ML estimates for real and hypothetical materials:

Calculations on the (11-21) face of Sc8Se in P-62m with ML-RPBE yield an E_ad of N using RPBE of -3.51 eV.

Calculations on the (021) face of Ti3Y4SrBa2O15 in P21 (from the bulk band edges) with ML-HSE06 yield an ionisation energy of 6.33 eV.

With ML-r2SCAN, we obtain for crystalline Hf3Mo on amorphous HfO2, with 2 O/nm² at the interface (remark: a learned potential made the glass; this method failed a lab check) an effective work function of 3.56 eV.

Calculations on amorphous BeO on 4H-SiC with ML-r2SCAN with hybrid band edges (remark: a learned potential made the glass; this method failed a lab check) yield a conduction band discontinuity (insulator relative to the semiconductor) of 2.35 eV.

With ML-r2SCAN, we obtain for MgMo2O7 in R-3m (at 300 K) a k_L (no isotope scattering) of 1.44 W/m·K.

Calculations on In2HgSe2S2 in F-43m (at 300 K) with ML-r2SCAN yield a k_L (no isotope scattering) of 1.33 W/m·K.

With ML-HSE06, we obtain for Au4HgGe2S7 in Cc an estimated energy gap of 2.01 eV.

With ML-r2SCAN+rVV10, we obtain for TlAl4K3Se8 in I4/mcm (remark: without LO-TO splitting) a top zone-centre optical mode of 437 cm-1.

Calculations on the (010) face of CrSr2N3 in Cmcm with ML-r2SCAN yield an E_surf of 0.64 J/m².

With ML-r2SCAN, we obtain for Y2BaSe4 in P-3c1 an E_form of -2.27 eV atom⁻¹.

With ML-r2SCAN+rVV10, we obtain for MgLuLa2O5Cl in Pcca an E_form of -3.52 eV atom⁻¹.

Calculations on Mo(110) on LiGaO2(010) (β-NaFeO2 structure) with ML-r2SCAN+rVV10 with HSE06 band edges yield an E_c − E_F at the interface of 1.04 eV.

With ML-GW (G0W0@r2SCAN), we obtain for SiGeSe4 in I-4 an estimated energy gap of 3.04 eV.

With ML-r2SCAN+rVV10, we obtain for Hg3Cs4Br10 in I4/mmm an E_form of -1.28 eV atom⁻¹.

With ML-r2SCAN with HSE06 band edges, we obtain for a missing selenium atom (V_Se) in Cd4Se3S in Pmn21 (in the growth that favours it most) (remark: further charges may be stable) a defect formation energy E^f for a mid-gap Fermi level of 1.13 eV.

With ML-r2SCAN, we obtain for RhVSc2S4 in Pm an E_form of -1.59 eV atom⁻¹.

With ML-HSE06, we obtain for YSc(BO3)2 in R-3 an estimated energy gap of 6.60 eV.

With ML-BEEF-vdW, on RPBE's structures, we obtain for the (10-1) face of PdAg3Te4 in P2/m a BEEF-vdW oxygen adsorption energy E_ads of 1.66 eV.

With ML-r2SCAN with HSE06's shift, we obtain for amorphous Al0.91Ge0.09O1.545 (remark: a learned potential made the glass; this method failed a lab check) an estimated optical band gap E_g from the Tauc plot of 5.03 eV.

With ML-r2SCANh, we obtain for RhGaO4 in I41md an E_form of -1.26 eV atom⁻¹.

With ML-r2SCAN+rVV10, we obtain for the (116) face of GeSiO4 in I41/amd an E_surf of 1.25 J/m².

Calculations on AcBi5S9 in Cm with ML-HSE06 with spin-orbit coupling where it matters, averaged at 300 K yield an avg. m_h* at the HSE06 level of 1.00 m₀.

Calculations on Nb14GeP in Pm-3m with ML-r2SCAN yield a bulk modulus K of 181 GPa.

Calculations on Sc3ZnAsS4 in P3m1 with ML-r2SCAN+rVV10 yield a rigidity modulus of 34.8 GPa.

With ML-r2SCAN, we obtain for the (131) face of ZnZr3O in Cmcm a WF of 3.59 eV.

With ML-r2SCAN, we obtain for the Hf2Cu/ZnTe(001) metal-semiconductor junction a specific interfacial energy of 0.39 J/m².

With ML-r2SCANh, we obtain for Ga8Cd2Al4BeS21 in P-1 an E_form of -0.99 eV atom⁻¹.

With ML-r2SCAN+rVV10, we obtain for C10H24GaGeO in P-1 an effective mass of a hole (m*_h) of 9.1 m₀.

With ML-r2SCAN with HSE06's shift, we obtain for amorphous Co70Al30 oxide (remark: a learned potential made the glass; this method failed a lab check) an estimated optical band gap E_g from the Tauc plot of 3.85 eV.

With ML-r2SCAN+rVV10, we obtain for amorphous In32P27La23Si18 oxide (remark: a learned potential made the glass) a formation energy relative to the pure elements of -2.73 eV atom⁻¹.

With ML-HSE06 + spin-orbit coupling, we obtain for In0.1875Al0.125Ga0.6875Sb/In0.4375Ga0.5625As0.3125P0.6875 on AlP(001) (remark: this method failed a lab check) an E_c(second layer) - E_c(first layer) of 0.29 eV.

With ML-r2SCAN, we obtain for Mg2AgGa2 in P4/mbm an estimated energy gap of 0.00 eV.